VRh/GaP(001) Schottky junction / ML-r2SCAN meta-GGA / interfacial energy σ 0.19 J/m²
Sm/AlP(001) Schottky junction / ML-r2SCAN meta-GGA / interfacial energy σ -1.92 J/m²